Approximate values from a learned model for possibly hypothetical materials (not first-principles results)

Formula	Symmetry	Method	Work function Φ [eV]
Sr₇La₇InAg₉Ge₈(310) surface	F-43m, no. 216	ML-DFT (r2SCAN)	2.92
SrNi₅As₃(131) surface	Cmcm, no. 63	ML-DFT (r2SCAN)	4.09
BaMg₃Zn₂(20-1) surface	C2/m, no. 12	ML-DFT (r2SCAN)	2.73
TaCrSi₄(101) surface	P4/mmm, no. 123	ML-DFT-PBEsol	4.93